ML estimates for materials that may not exist (not simulated directly)

[ML-r2SCAN+rVV10] CsHgAsS3 (P2_1/c): hole effective mass m_p* = 2.73 m0
[ML-r2SCAN+D3] amorphous S60Al16As12Se12 (remark: a learned potential made the glass): energy of formation per atom = -0.38 eV atom⁻¹
[ML-r2SCAN with hybrid band edges] amorphous Ca0.7Ta0.3O1.45 on Ge (remark: a learned potential made the glass; this method failed a lab check): CBO (Ca0.7Ta0.3O1.45 − Ge) = 2.56 eV
[ML-r²SCAN] Pb7Te3O20 (Cmmm): high-frequency dielectric constant = 5.62
[ML-r²SCAN] amorphous S51Ag27Sb22 (remark: a learned potential made the glass): static dielectric constant = 19.1
[ML-r²SCAN] (3 1 -3)-oriented TiNb5C5 surface (Cm): E_vac − E_F = 3.73 eV
[ML-r²SCAN] Al2O3–crystalline Ru3Al interface, with 2 interfacial O atoms per nm² (remark: a learned potential made the glass; this method failed a lab check): WF_eff = 4.83 eV
[ML-HSE06] ZnIn2Se2S2 (P1): estimated bandgap energy = 2.20 eV
[ML-r²SCAN] Mg8NiPt2 (Immm), (123) surface: E_vac − E_F = 3.82 eV
[ML-r2SCAN+rVV10] (5 1 0)-oriented Fe5O2 surface (C2/c): E_vac − E_F = 4.39 eV
[ML-HSE06 + spin-orbit coupling] GaAs/In0.5Ga0.5As0.375P0.625 heterojunction grown on GaAs(001) (remark: this method failed a lab check): VBO (GaAs − In0.5Ga0.5As0.375P0.625) = 0.19 eV
[ML-HSE06] (1 0 0)-oriented Ca2HfTiN4 surface (I-42m), from the bulk band edges: E_vac − E_VBM = 3.89 eV
[ML-r2SCAN+rVV10] KAuNpS3 (Cmcm): hole effective mass m_p* = 2.08 m0
[ML-r²SCAN] WC/GaAs(100) contact: interfacial energy per unit area (γ_int) = 2.70 J/m²
[ML-HSE06 + spin-orbit coupling] In0.9375Al0.0625As0.6875P0.3125/InAlAs (In fraction 0.25) heterojunction grown on AlSb(001) (remark: this method failed a lab check): VBO (In0.9375Al0.0625As0.6875P0.3125 − In0.25Al0.75As) = 0.04 eV
[ML-r²SCAN] Cu2ZnSiTeSe3 (P1): hole effective mass m_p* = 0.62 m0